Formula  Space group  System  Method  Remark  Result
In0.9375Ga0.0625As0.375P0.625/Al0.3125Ga0.6875As0.4375Sb0.5625 on InP(001)  -  -  ML-HSE06+SOC  this method failed a lab check  electron barrier from the first layer into the second 0.68 eV
Nb₂Ga₃Pb₃BO₁₄  P321  Pb interstitial migration, ion charge: 2, path: the easiest  ML-HSE06 on a learned potential's paths  -  migration barrier 0.30 eV
GaBOx glass (Ga:B = 85:15)  -  -  ML-DFT (r2SCAN)  a learned potential made the glass  static dielectric constant 10.1
HfSrS₃  Pnma  Cl-for-S substitution (Cl_{S})  ML-hybrid DFT (HSE06)  further charges may be stable  transition level above valence band (+1/0) 2.30 eV
ScN  Fm3̄m  Ir-for-Sc substitution (Ir_{Sc}), at the allowed chemical potentials that minimize its formation energy  ML-r2SCAN with HSE06 band edges  further charges may be stable  formation energy with Fermi level in mid gap 3.10 eV
RuAl on AlGaSb2(001)  -  -  ML-DFT (r2SCAN)  -  interface energy 0.78 J/m²
zirconium titanium oxynitride glass (Zr₀.₈₆Ti₀.₁₄O₁.₆₀₇N₀.₂₆₂)  -  -  ML-r2SCAN+rVV10  a learned potential made the glass  Young's modulus 144 GPa
LuTlO₃  Pnma  thallium–lutetium anti-site defect pair, charge: 0  ML-DFT (r2SCAN)  -  energy to exchange two nearby atoms 0.77 eV